ML estimates for known or invented materials.

ML-r2SCAN+rVV10 with HSE06 band edges run on Fm-3m rhodium(100) on a R-3m Ba₂NF(10-14) substrate (remark: this method failed a lab check) finished: n-type barrier height = 0.70 eV
ML-r2SCAN+rVV10 run on amorphous Te66B34 oxide (remark: a learned potential made the glass) finished: gravimetric density = 4.83 g/cm3
ML-r2SCAN with hybrid band edges run on Ta₀.₇La₀.₃Se₁.₈₉N₀.₂₁ in contact with 4H-SiC (remark: a learned potential made the glass; this method failed a lab check) finished: conduction band offset (Ta₀.₇La₀.₃Se₁.₈₉N₀.₂₁ minus 4H-SiC) = 0.22 eV
ML-r2SCAN run on rhombohedral Ba₂Ti₇O₁₆ (space group R-3, no. 148) finished: hole effective mass m_h* = 3.19 m0
ML-RPBE run on tetragonal HfZr₄TiAl₄ (space group P4/m, no. 83), (121) facet finished: C adsorption energy (RPBE) = 0.70 eV
ML-r2SCAN, quasi-harmonic to first order run on tetragonal CdCu₂S₄ (space group I4₁/a, no. 88) finished: mean linear thermal expansion coefficient at 300 K from r2SCAN = 10.2 ×10⁻⁶ K⁻¹
ML-r2SCAN+rVV10 run on Mg6As3P (space group P42/nmc) finished: electron band mass = 0.32 m0
ML-HSE06 run on triclinic C₁₂H₁₄CaN₄O₁₄ (space group P-1, no. 2) finished: estimated E_gap = 3.64 eV
ML-r2SCAN run on orthorhombic Y₂Ti₂CoMoO₁₂ (space group C222₁, no. 20) finished: electron band mass = 7.0 m0
ML-r2SCAN run on NbTi2Si (space group P42/mmc) finished: elastic shear modulus = 69 GPa
ML-r2SCAN, without spin-orbit coupling, over all directions run on monoclinic C₅H₆OS₂ (space group P2₁/c, no. 14) finished: electron band mass = 4.1 m0
ML-r2SCAN run on Ru₃Bi–hafnium oxide interface, with 7 O/nm² at the interface (remark: a learned potential made the glass) finished: work per unit area to separate the interface without relaxation = 1.91 J m-2
ML-r2SCAN run on orthorhombic Sc₃GeN (space group Cmcm, no. 63) finished: room-temperature resistivity = 41.8 micro-ohm cm
ML-r2SCAN+rVV10 run on tetragonal Cs₂SnI₂F₄ (space group I4/mmm, no. 139) finished: electron band mass = 0.54 m0
ML-RPBE run on Sr4Zn3Al (space group Pmm2), (001) surface finished: N adsorption energy (RPBE) = -0.64 eV
ML-r2SCAN run on tetragonal CaZn₄Sn₃As₈ (space group P4/nmm, no. 129) finished: compression modulus = 56 GPa
ML-r2SCAN run on amorphous As59Ta21Y20 oxide (remark: a learned potential made the glass) finished: estimated electronic gap counting tail states = 3.63 eV
ML-r2SCAN run on triclinic Mg₅Al₂₄Cu₃Ni₄ (space group P-1, no. 2) finished: estimated E_gap = 0.00 eV
ML-r2SCAN run on zinc sulfide (110) with a VPt overlayer finished: interface energy per unit area = 1.24 J m-2
ML-r2SCAN run on orthorhombic cobalt aluminate (CoAl₂O₄) (space group Pnma, no. 62), (001) facet, from the bulk band edges finished: ionization potential = 6.26 eV
ML-HSE06 run on Ba2Ga (space group I4/mmm) finished: estimated E_gap = 0.00 eV
ML-r2SCAN+rVV10 with HSE06 band edges run on zinc(0001)/tin monoxide monolayer junction (remark: this method failed a lab check) finished: n-type barrier height = 1.63 eV
ML-r2SCAN+rVV10 with HSE06 band edges run on monolayer MoSSe (Se side down) on Hf(0001) (remark: this method failed a lab check) finished: n-type barrier height = 0.79 eV
ML-r2SCAN+rVV10 run on P2₁/m Nb₂Se₃(10-1)/Fd-3m zinc gallate (110) interface (remark: this method failed a lab check) finished: separation work = 0.69 J m-2